Q: What does ML-r²SCAN+U give for the (10-12) surface of Ra3CdTa2O9 (P-3m1) (from the bulk band edges)?
A: The IP is 6.0 eV.

Task: estimate the ML-DFT-HSE06 result for the (110) surface of Ba2(O2)F2 (C2/m) (from the bulk band edges).
Answer: IP 4.9 eV

Task: estimate the ML-DFT-HSE06 result for the (0001) surface of Sr10(PSe4)6S (P-3) (from the bulk band edges).
Answer: IP 5.4 eV

Q: What does ML-DFT-HSE06 give for a rhombohedral Ba6Ge3AuO10(11-26) slab (R-3) (from the bulk band edges)?
A: The IP is 3.2 eV.

Q: What does ML-DFT-r2SCAN give for the (110) face of orthorhombic calcium diselenite (CaSe2O5) (Pbcn) (from the bulk band edges)?
A: The IP is 6.7 eV.

Task: estimate the ML-DFT-HSE06 result for a monoclinic ordered K0.5Na0.5GaTi2O6(001) slab (P21/m) (from the bulk band edges).
Answer: IP 6.1 eV

Task: estimate the ML-DFT-HSE06 result for an orthorhombic Al2Te2Se(130) slab (Imm2) (from the bulk band edges).
Answer: IP 6.7 eV

Task: estimate the ML-DFT-HSE06 result for an orthorhombic CoFe2S3(100) slab (Imm2) (from the bulk band edges).
Answer: IP 6.5 eV

Q: What does ML-DFT-HSE06 give for a monoclinic BiSiF7(10-2) slab (P21) (from the bulk band edges)?
A: The IP is 10.3 eV.

Q: What does ML-DFT-HSE06 give for a monoclinic Sr2MgGe2O7(10-1) slab (P21/c) (from the bulk band edges)?
A: The IP is 7.9 eV.

Q: What does ML-DFT-HSE06 give for a beta-Zr2N2S(10-12) slab (from the bulk band edges)?
A: The IP is 4.1 eV.

Q: What does ML-DFT-HSE06 give for a triclinic CoBiBr6(010) slab (P-1) (from the bulk band edges)?
A: The IP is 7.6 eV.

Q: What does ML-DFT-r2SCAN give for the (100) face of monoclinic KUSiO5(OH) (P21) (from the bulk band edges)?
A: The IP is 6.1 eV.

Task: estimate the ML-r²SCAN+rVV10 result for the (001) face of orthorhombic technetium(VII) oxide (Tc2O7) (Pbca) (from the bulk band edges).
Answer: IP 9.0 eV

Task: estimate the ML-DFT-r2SCAN result for an orthorhombic Bi2ZrO5(110) slab (Cmcm) (from the bulk band edges).
Answer: IP 5.3 eV

Task: estimate the ML-DFT-r2SCAN result for a trigonal ordered Sc0.125Al0.875N(10-13) slab (P3m1) (from the bulk band edges).
Answer: IP 5.7 eV

Task: estimate the ML-DFT-r2SCAN result for the (110) surface of MgP2O6 (Pbcn) (from the bulk band edges).
Answer: IP 9.0 eV

Task: estimate the ML-DFT-HSE06 result for the (010) surface of CsZn2HV2O8 (Cmce) (from the bulk band edges).
Answer: IP 6.6 eV

Q: What does ML-DFT-HSE06 give for the (100) surface of Ca5Sn2As6 (Pbam) (from the bulk band edges)?
A: The IP is 3.3 eV.

Q: What does ML-DFT-r2SCAN give for a monoclinic Ca2Cu2S6(011) slab (P21/c) (from the bulk band edges)?
A: The IP is 4.9 eV.

Q: What does ML-DFT-r2SCAN give for a trigonal SrBiPuO6(0001) slab (P-31c) (from the bulk band edges)?
A: The IP is 5.2 eV.

Task: estimate the ML-r²SCAN+U result for the (10-1) surface of K3SrPu2O9 (Cm) (from the bulk band edges).
Answer: IP 4.6 eV

Task: estimate the ML-r²SCAN+rVV10 result for a tetragonal CaSn4O5(104) slab (I4/mmm) (from the bulk band edges).
Answer: IP 4.4 eV

Q: What does ML-DFT-r2SCAN give for the (11-20) face of rhombohedral zinc zirconate (ZnZrO3) (R-3) (from the bulk band edges)?
A: The IP is 7.4 eV.